According to ML-DFT (r2SCAN), SrSm2W2O10 in Pnma (temperature: 300 K) has a κL (isotopically pure) of 2.56 W/(m K).
According to ML-r²SCAN+rVV10, Ca2BrClF2 in P4mm (temperature: 300 K) has a κL (isotopically pure) of 3.3 W/(m K).
According to ML-r²SCAN+U, Mg7Fe14CuPt7O43 in R3 (temperature: 300 K) has a κL (isotopically pure) of 10.4 W/(m K).
According to ML-r²SCAN+rVV10, Ba3SnTe4 in Pmm2 (temperature: 300 K) has a κL (isotopically pure) of 1.73 W/(m K).